Formula & Method & Remark & Predicted optical gap E$_{opt}$ from Tauc extrapolation [eV] \\
\hline
melt-quenched amorphous Ge$_{11}$As$_{85}$Te$_4$ & ML-r²SCAN with HSE06's shift & a learned potential made the glass; this method failed a lab check & 0.80 \\
amorphous Sb25Si8Se67 & ML-r²SCAN with HSE06's shift & a learned potential made the glass; this method failed a lab check & 1.48 \\
melt-quenched amorphous 57Al$_2$O$_3$-43Y$_2$O$_3$ (mol%) & ML-r²SCAN with HSE06's shift & a learned potential made the glass; this method failed a lab check & 5.70 \\
amorphous Si64Hf20B16 oxynitride with 6% N & ML-r²SCAN with HSE06's shift & a learned potential made the glass; this method failed a lab check & 5.79 \\
melt-quenched amorphous 74.2TiO$_2$-20.1Nb$_2$O$_5$-5.7La$_2$O$_3$ (mol%) & ML-r²SCAN with HSE06's shift & a learned potential made the glass; this method failed a lab check & 4.11 \\
melt-quenched amorphous 37HfO$_2$-37ZrO$_2$-26TiO$_2$ (mol%) & ML-r²SCAN with HSE06's shift & a learned potential made the glass; this method failed a lab check & 4.36 \\
melt-quenched amorphous 82TiO$_2$-18ZrO$_2$ (mol%) & ML-r²SCAN with HSE06's shift & a learned potential made the glass; this method failed a lab check & 4.05 \\
melt-quenched amorphous 85.7HfO$_2$-10.3Al$_2$O$_3$-4Sc$_2$O$_3$ (mol%) & ML-r²SCAN with HSE06's shift & a learned potential made the glass; this method failed a lab check & 5.55 \\
melt-quenched amorphous 58.7Al$_2$O$_3$-33.7Y$_2$O$_3$-7.7ZrO$_2$ (mol%) & ML-r²SCAN with HSE06's shift & a learned potential made the glass; this method failed a lab check & 5.71 \\
amorphous K54Nb46 oxide & ML-r²SCAN with HSE06's shift & a learned potential made the glass; this method failed a lab check & 4.58 \\
melt-quenched amorphous 37.1P$_2$O$_5$-57.1SiO$_2$-5.7B$_2$O$_3$ (mol%) & ML-r²SCAN with HSE06's shift & a learned potential made the glass; this method failed a lab check & 7.61 \\
melt-quenched amorphous 58.7Y$_2$O$_3$-31.7ZrO$_2$-9.5SiO$_2$ (mol%) & ML-r²SCAN with HSE06's shift & a learned potential made the glass; this method failed a lab check & 5.35 \\
melt-quenched amorphous Ge$_{36}$Te$_{25}$Se$_{39}$ & ML-r²SCAN with HSE06's shift & a learned potential made the glass; this method failed a lab check & 0.87 \\
melt-quenched amorphous 54Al$_2$O$_3$-40Ta$_2$O$_5$-6Sc$_2$O$_3$ (mol%) & ML-r²SCAN with HSE06's shift & a learned potential made the glass; this method failed a lab check & 4.96 \\
melt-quenched amorphous Ge$_{42}$Sb$_{16}$S$_{18}$Se$_{24}$ & ML-r²SCAN with HSE06's shift & a learned potential made the glass; this method failed a lab check & 0.64 \\
melt-quenched amorphous 37.5Al$_2$O$_3$-52.9MgO-9.6La$_2$O$_3$ (mol%) & ML-r²SCAN with HSE06's shift & a learned potential made the glass; this method failed a lab check & 5.75 \\
melt-quenched amorphous 66.1Al$_2$O$_3$-12.5Li$_2$O-21.4SiO$_2$ (mol%) & ML-r²SCAN with HSE06's shift & a learned potential made the glass; this method failed a lab check & 5.75 \\
melt-quenched amorphous S$_{20}$Ge$_{14}$Te$_{66}$ & ML-r²SCAN with HSE06's shift & a learned potential made the glass; this method failed a lab check & 0.69 \\
melt-quenched amorphous Si$_{0.74}$Mg$_{0.26}$O$_{1.059}$N$_{0.454}$ & ML-r²SCAN with HSE06's shift & a learned potential made the glass; this method failed a lab check & 5.45 \\
melt-quenched amorphous As$_{16}$Sb$_{30}$C$_{14}$Te$_{40}$ & ML-r²SCAN with HSE06's shift & a learned potential made the glass; this method failed a lab check & 0.71 \\
melt-quenched amorphous Ge$_{26}$Sb$_7$Te$_{60}$Se$_7$ & ML-r²SCAN with HSE06's shift & a learned potential made the glass; this method failed a lab check & 0.58 \\
amorphous Al77C23 oxide & ML-r²SCAN with HSE06's shift & a learned potential made the glass; this method failed a lab check & 5.82 \\
amorphous Si90Hf10 oxide & ML-r²SCAN with HSE06's shift & a learned potential made the glass; this method failed a lab check & 6.72 \\
melt-quenched amorphous 89.2HfO$_2$-7.2ZrO$_2$-2.6Al$_2$O$_3$-1SiO$_2$ (mol%) & ML-r²SCAN with HSE06's shift & a learned potential made the glass; this method failed a lab check & 5.43 \\
amorphous Zr57W43 oxide & ML-r²SCAN with HSE06's shift & a learned potential made the glass; this method failed a lab check & 4.19 \\
amorphous Sn61Se21Zn14In4 oxide & ML-r²SCAN with HSE06's shift & a learned potential made the glass; this method failed a lab check & 2.64 \\
amorphous Zr36La35Hf29 oxynitride with 10% N & ML-r²SCAN with HSE06's shift & a learned potential made the glass; this method failed a lab check & 4.06 \\
melt-quenched amorphous Hf$_{0.39}$Y$_{0.32}$Si$_{0.29}$O$_{0.92}$N$_{0.613}$ & ML-r²SCAN with HSE06's shift & a learned potential made the glass; this method failed a lab check & 3.85 \\
amorphous Si67Ca15Zr10Mg8 oxide & ML-r²SCAN with HSE06's shift & a learned potential made the glass; this method failed a lab check & 5.99 \\
amorphous Sb11As11Se78 & ML-r²SCAN with HSE06's shift & a learned potential made the glass; this method failed a lab check & 1.34 \\
melt-quenched amorphous Ge$_{32}$Se$_{68}$ & ML-r²SCAN with HSE06's shift & a learned potential made the glass; this method failed a lab check & 1.58 \\
melt-quenched amorphous Al$_{0.82}$Ca$_{0.18}$O$_{0.69}$N$_{0.48}$ & ML-r²SCAN with HSE06's shift & a learned potential made the glass; this method failed a lab check & 4.26 \\